Within ML-r2SCAN+rVV10, Pnma TiSi(210) on Fm-3m HoTe(100) (remark: this method failed a lab check) is found to have an ideal work of separation of 1.4 J/m2.
I-42d AgAlTe2(103) on R-3m AgScO2(01-12), fit 3 was studied in ML-r2SCAN+rVV10 (remark: this method failed a lab check), where its ideal work of separation equals 0.9 J/m2.
Within ML-r2SCAN+rVV10, a film of orthorhombic Cu₂SnTe₃(010) on rhombohedral CdCN₂(112̄0), coincidence cell 3 (remark: this method failed a lab check) is found to have an ideal work of separation of 0.5 J/m2.
a film of tetragonal ZnF₂(101) on InGa₃P₄(010) (Cm) [wurtzite (11-20)] was studied in ML-r2SCAN+rVV10 (remark: this method failed a lab check), where its ideal work of separation equals 0.9 J/m2.
Within ML-r2SCAN+rVV10, Fm-3m KBr(100) on Pnma TlAgTe(101) (remark: this method failed a lab check) is found to have an ideal work of separation of 0.3 J/m2.
a film of cubic Mo₃Ga(100) on D88 Ti₅Si₃(101̄0) was studied in ML-r2SCAN+rVV10 (remark: this method failed a lab check), where its ideal work of separation equals 4.7 J/m2.
Within ML-r2SCAN+rVV10, a film of cubic CaO(100) on rhombohedral LiPb(011̄2) (remark: this method failed a lab check) is found to have an ideal work of separation of 0.7 J/m2.
a film of cubic SrTiO₃(110) on tetragonal PrOBr(001) was studied in ML-r2SCAN+rVV10 (remark: this method failed a lab check), where its ideal work of separation equals 0.5 J/m2.